ML-r²SCAN predicts that Ba2H3F (Pbcm, No. 57) (T/K = 300) has a median free path (heat carriers) of 30.1 nm.

ML-r²SCAN with HSE06 band edges gives a lithium-for-zinc substitution in zinc metaphosphate (C2/c, No. 15) (defect formation energy minimized over growth conditions) (remark: further charges may be stable) a formation energy with Fermi level at valence band top (charge -1) of 3.10 eV.